Estimates, from a fitted model

Columns: ML-estimated Vickers hardness [GPa]; ML-estimated Young's modulus [GPa]; ML-estimated volume modulus [GPa]
ScNi3C: 7.0, 177, 170
Ni5Zn8: 3.3, 148, 120
NiB4: 26, 365, 230
ZnNiAs: 4.5, 99, 110
orthorhombic ZnSmSb3Cu [Pnma, no. 62]: 2.8, 80, 66
GdZn0.35Ga0.65: 3.2, 92, 59
lutetium(III) selenide (Lu2Se3): 2.9, 74, 55
Zr6Sc4Sn2C7: 7.6, 257, 150
FeP2Se4: 2.0, 43.1, 30
RbGa: 1.0, 17.4, 15
Co7C3: 10, 229, 240
RbSiAsO5: 5.7, 110, 73
YbZn2Bi2: 1.7, 49.7, 46
RbScP2Se6: 1.7, 24.8, 20
Au4BiTe3: 0.9, 40.8, 49
Ge(FeB)2: 10, 260, 190
H4SBrO4: 0.56, 19.2, 15
CdAgHgAuSe4: 0.9, 36.4, 51
Ru3Ni12Si: 3.0, 248, 230
TiB6: 29, 269, 190
ClMn2: 2.9, 68, 42
Ni2Te3: 2.7, 80, 63
Tm2Hf2O7 [Fd-3m]: 13, 242, 170
Y0.7Sc0.3H1.9: 4.3, 147, 80